# Machine-learning estimates for real and hypothetical materials

With ML-r²SCAN, against HSE06's band edges, we obtain for interstitial Ca in Ac2MgO4 (I4/mmm) an energy separation between the deepest defect level and the nearest band edge of 0.48 eV.